Task: estimate the ML-r2SCAN result for Sr2PdPtN in P4/mmm.
Answer: Im ε_inter at ħω = 5 eV 3.39